1. K3AcU2O9 (01-12) [P-3m1]: ML-r2SCAN ionization potential (IP) 4.73 eV
2. a-ZrO2 with a crystalline NbCa metal gate, with 7 O/nm² at the interface: ML-r2SCAN (remark: a learned potential made the glass; this method failed a lab check) effective work function 3.47 eV
3. PdAgIr4 [P-1]: ML-r2SCAN plasma energy ħω_p 4.51 eV
4. amorphous SiO2–HfO2 dielectric stack whose Ta–Y–O interlayer contains 3.6×10¹⁴ cations per square centimetre (50% Ta and 50% Y): ML-r2SCAN (remark: a learned potential made the glass; this method failed a lab check; the HfO2 is largely crystalline) threshold voltage shift -0.194 V
5. Re3CN [P3m1]: ML-r2SCAN K_0 367 GPa
6. amorphous Si62Sc27Ti11 oxide: ML-r2SCAN (remark: a learned potential made the glass) predicted electronic band gap taking tail states into account 3.43 eV
7. amorphous Si68Ni17Na15 oxide: ML-r2SCAN+rVV10 (remark: a learned potential made the glass) elastic modulus 61 GPa
8. NaSrVO4 [Pnma], absolute temperature 300 K: ML-r2SCAN κ_lat without phonon-isotope scattering 1.93 W/(m K)
9. monolayer MoSi2N4 on RhTe2: ML-r2SCAN+rVV10 work per unit area to rigidly separate the interface 0.29 J/m2
10. CoPt/c-BN(001) Schottky contact: ML-r2SCAN with HSE06 band edges (remark: this method failed a lab check) n-type Schottky barrier height 3.49 eV
11. TiNi/3C-SiC(001) Schottky contact: ML-r2SCAN with HSE06 band edges (remark: this method failed a lab check) n-type Schottky barrier height 0.35 eV
12. LuMnSn2 [Pbam], neutral Lu vacancy, Lu-rich: ML-r2SCAN formation energy 2.18 eV
13. C14H10N2OS [Pc]: ML-r2SCAN+rVV10 hole effective mass 6.9 m_e
14. CsKS [Pnma]: ML-r2SCAN and r2SCAN+rVV10 ε_∞ 3.50
15. PmAuHg [P63/mmc]: ML-r2SCAN K_0 81 GPa
16. amorphous Se-Ge-Ga (13 at.% Ge and 7 at.% Ga, balance Se): ML-r2SCAN+rVV10 (remark: a learned potential made the glass) mass per unit volume 4.28 g/cc